Estimates, from a fitted model

For each compound: ML-estimated elastic constant C13 [GPa]; ML-estimated Debye temperature Θ_D [K]; ML-estimated enthalpy of formation ΔH_f [eV/atom]; ML-estimated volume per atom [Å³ per atom]
Sr3La6Mg2Ge7 (strontium lanthanum magnesium germanide) 31.3, 264, -0.79, 28.3
Ga0.49Sc0.51N (gallium scandium nitride) 119, 599, -1.3, 12.06
Ge2S7Sm2 36.0, 269, -1.3, 23.3
TlFeO2 47.1, 245, -1.3, 15.91
RbBaCl3 (rubidium barium chloride) 11.0, 175, -2.7, 35.1
KNbBi2F12 (potassium niobium bismuth fluoride) 16.8, 235, -2.8, 15.11
Sr(HO)2 10.4, 337, -2.0, 11.96
TeBr4 5.3, 113, -0.39, 35.4
SiMo5C2 199, 503, -0.23, 12.48
Cu3P4 (copper phosphide) 71, 374, -0.16, 15.45
hexagonal Al0.4Sc0.6N (aluminum scandium nitride) [P63mc] 117, 772, -1.9, 10.99